# Predictions of a model fitted to DFT for possibly hypothetical materials

According to ML-r2SCAN, the Ti-Nb-Au compound TiNb2Au3 (Cmmm) has a ρλ product along the least favorable axis of 14.6 ×10⁻¹⁶ Ω m².